Learned estimates of DFT results (not calculations).

When a crystalline NbN gate electrode on amorphous SiO2 is calculated with ML-DFT (r2SCAN) (remark: a learned potential made the glass; this method failed a lab check), the EWF is 3.5 eV.
When a largely disordered Au3Zr gate electrode on amorphous Al2O3, interfacial oxygen 4.5 nm⁻² is calculated with ML-DFT (r2SCAN) (remark: a learned potential made the glass; this method failed a lab check), the EWF is 4.9 eV.
When a FeHf gate electrode on amorphous SiO2 is calculated with ML-DFT (r2SCAN) (remark: a learned potential made the glass; this method failed a lab check), the EWF is 3.7 eV.
We ran ML-DFT (r2SCAN) on an Au3Ru gate electrode on amorphous HfO2 (remark: a learned potential made the glass; this method failed a lab check) and found that its EWF is 4.8 eV.
When a crystalline NbVN2 gate electrode on amorphous Al2O3 is calculated with ML-DFT (r2SCAN) (remark: a learned potential made the glass; this method failed a lab check), the EWF is 3.5 eV.
We ran ML-DFT (r2SCAN) on a crystalline Hf3TiSn4 gate electrode on amorphous Al2O3, interfacial oxygen 7 nm⁻² (remark: a learned potential made the glass; this method failed a lab check) and found that its EWF is 4.2 eV.
We ran ML-DFT (r2SCAN) on an AlPb gate electrode on amorphous ZrO2, interfacial oxygen 7 nm⁻² (remark: a learned potential made the glass; this method failed a lab check) and found that its EWF is 3.9 eV.
We ran ML-DFT (r2SCAN) on CoSi3 on amorphous HfO2 with 2 O/nm² between them (remark: a learned potential made the glass; this method failed a lab check) and found that its EWF is 4.0 eV.
We ran ML-DFT (r2SCAN) on Si3Cr on amorphous HfO2 with 7 O/nm² between them (remark: a learned potential made the glass; this method failed a lab check) and found that its EWF is 3.9 eV.
When Zn3Nb on amorphous ZrO2 is calculated with ML-DFT (r2SCAN) (remark: a learned potential made the glass; this method failed a lab check), the EWF is 3.9 eV.
When crystalline ScSiN2 on amorphous ZrO2 is calculated with ML-DFT (r2SCAN) (remark: a learned potential made the glass; this method failed a lab check), the EWF is 3.6 eV.
When crystalline Hf3VN4 on amorphous Al2O3 with 4.5 O/nm² between them is calculated with ML-DFT (r2SCAN) (remark: a learned potential made the glass; this method failed a lab check), the EWF is 4.4 eV.
When a La3Si gate electrode on amorphous Al2O3 is calculated with ML-DFT (r2SCAN) (remark: a learned potential made the glass; this method failed a lab check), the EWF is 3.3 eV.
When a crystalline HfZrC2 gate electrode on amorphous SiO2 is calculated with ML-DFT (r2SCAN) (remark: a learned potential made the glass; this method failed a lab check), the EWF is 4.3 eV.
When a crystalline MoOs gate electrode on amorphous HfO2, interfacial oxygen 7 nm⁻² is calculated with ML-DFT (r2SCAN) (remark: a learned potential made the glass; this method failed a lab check), the EWF is 4.9 eV.
When a VN gate electrode on amorphous HfSiO4 is calculated with ML-DFT (r2SCAN) (remark: a learned potential made the glass; this method failed a lab check), the EWF is 4.2 eV.
We ran ML-DFT (r2SCAN) on a crystalline Ru3ScN4 gate electrode on amorphous ZrO2 (remark: a learned potential made the glass; this method failed a lab check) and found that its EWF is 4.0 eV.
We ran ML-DFT (r2SCAN) on a Mn3Sr gate electrode on amorphous HfO2, interfacial oxygen 7 nm⁻² (remark: a learned potential made the glass; this method failed a lab check) and found that its EWF is 3.5 eV.
When a crystalline Mo3Ta gate electrode on amorphous HfO2, interfacial oxygen 4.5 nm⁻² is calculated with ML-DFT (r2SCAN) (remark: a learned potential made the glass; this method failed a lab check), the EWF is 4.1 eV.
We ran ML-DFT (r2SCAN) on MoSc on amorphous Al2O3 (remark: a learned potential made the glass; this method failed a lab check) and found that its EWF is 3.5 eV.
When a Pt3W gate electrode on amorphous ZrO2 is calculated with ML-DFT (r2SCAN) (remark: a learned potential made the glass; this method failed a lab check), the EWF is 4.7 eV.
We ran ML-DFT (r2SCAN) on crystalline Pt3Ir on amorphous HfSiO4 (remark: a learned potential made the glass; this method failed a lab check) and found that its EWF is 5.7 eV.
When InTi on amorphous HfO2 is calculated with ML-DFT (r2SCAN) (remark: a learned potential made the glass; this method failed a lab check), the EWF is 3.7 eV.
We ran ML-DFT (r2SCAN) on a crystalline NbTiN2 gate electrode on amorphous HfO2, interfacial oxygen 2 nm⁻² (remark: a learned potential made the glass; this method failed a lab check) and found that its EWF is 4.4 eV.
We ran ML-DFT (r2SCAN) on a GaSi3 gate electrode on amorphous Al2O3 (remark: a learned potential made the glass; this method failed a lab check) and found that its EWF is 4.0 eV.
When a CaGa gate electrode on amorphous HfO2 is calculated with ML-DFT (r2SCAN) (remark: a learned potential made the glass; this method failed a lab check), the EWF is 3.3 eV.
We ran ML-DFT (r2SCAN) on crystalline TiC on amorphous HfSiO4 (remark: a learned potential made the glass; this method failed a lab check) and found that its EWF is 5.0 eV.
We ran ML-DFT (r2SCAN) on largely disordered LaSr on amorphous HfSiO4 (remark: a learned potential made the glass; this method failed a lab check) and found that its EWF is 3.6 eV.
When a Mo3Zn gate electrode on amorphous HfO2, interfacial oxygen 7 nm⁻² is calculated with ML-DFT (r2SCAN) (remark: a learned potential made the glass; this method failed a lab check), the EWF is 4.5 eV.
When Al on amorphous ZrO2 is calculated with ML-DFT (r2SCAN) (remark: a learned potential made the glass; this method failed a lab check), the EWF is 3.7 eV.
When a Mo3Sc gate electrode on amorphous SiO2 is calculated with ML-DFT (r2SCAN) (remark: a learned potential made the glass; this method failed a lab check), the EWF is 3.5 eV.
We ran ML-DFT (r2SCAN) on Mo3Ta on amorphous HfO2 with 4.5 O/nm² between them (remark: a learned potential made the glass; this method failed a lab check) and found that its EWF is 4.1 eV.